Estimates from a network trained on simulations for real and hypothetical materials (not calculations):

[ML-r²SCAN+rVV10] amorphous Si19Ge3Te78 (remark: a learned potential made the glass): bond length (mean) = 2.634 Å
[ML-r²SCAN+rVV10] 73.1ZnO–9.1Ga2O3–12.6SiO2–5.1In2O3 glass (mol%) (remark: a learned potential made the glass): bond length (mean) = 1.948 Å
[ML-r²SCAN+rVV10] amorphous Ni65Si35 oxide (remark: a learned potential made the glass): bond length (mean) = 1.878 Å
[ML-r²SCAN+rVV10] In8Se75Te17 glass (remark: a learned potential made the glass): bond length (mean) = 2.538 Å
[ML-r2SCAN] Fe70B15Si4Al11 glass (remark: a learned potential made the glass): bond length (mean) = 2.509 Å
[ML-r²SCAN+rVV10] 41SiO2–20.5Al2O3–38.6SrO glass (mol%) (remark: a learned potential made the glass): bond length (mean) = 2.099 Å
[ML-r²SCAN+rVV10] 70.3TiO2–21.2Ta2O5–8.5BaO glass (mol%) (remark: a learned potential made the glass): bond length (mean) = 2.049 Å
[ML-r²SCAN+rVV10] 46TiO2–33SiO2–15HfO2–6ZrO2 glass (mol%) (remark: a learned potential made the glass): bond length (mean) = 1.885 Å
[ML-r²SCAN+rVV10] Ge48As24Se28 glass (remark: a learned potential made the glass): bond length (mean) = 2.475 Å
[ML-r²SCAN+rVV10] amorphous Ca37Zr35Al28 oxide (remark: a learned potential made the glass): bond length (mean) = 2.164 Å
[ML-r²SCAN+rVV10] amorphous Sn43Te32Sr25 oxide (remark: a learned potential made the glass): bond length (mean) = 2.201 Å
[ML-r²SCAN+rVV10] Al0.45Si0.31Hf0.24O1.291N0.323 glass (remark: a learned potential made the glass): bond length (mean) = 1.874 Å
[ML-r²SCAN+rVV10] 30.7Y2O3–30.1HfO2–22.2TiO2–17SiO2 glass (mol%) (remark: a learned potential made the glass): bond length (mean) = 2.148 Å
[ML-r²SCAN+rVV10] Ge52Sb8Te17Ga23 glass (remark: a learned potential made the glass): bond length (mean) = 2.557 Å
[ML-r2SCAN] B64Al17Hf13W6 glass (remark: a learned potential made the glass): bond length (mean) = 2.348 Å
[ML-r²SCAN+rVV10] 58.1SnO2–20.3Ga2O3–14.9Y2O3–6.8HfO2 glass (mol%) (remark: a learned potential made the glass): bond length (mean) = 2.085 Å